Machine-learning estimates, not calculations

{"formula": "SRO(010) on top of NbAu2(11-20)", "xc": "ML-estimated r2SCAN+rVV10", "work of separation (WoS) [J/m²]": 3.1}
{"formula": "zirconium nitride (100) on top of ruthenium dioxide (110)", "xc": "ML-estimated r2SCAN+rVV10", "work of separation (WoS) [J/m²]": 3.8}
{"formula": "Fe3Al2Si4(010) on top of Ti3Se4(10-10)", "xc": "ML-estimated r2SCAN+rVV10", "work of separation (WoS) [J/m²]": 2.4}
{"formula": "iron diphosphide (010) on top of zinc oxide (10-10)", "xc": "ML-estimated r2SCAN+rVV10", "work of separation (WoS) [J/m²]": 1.2}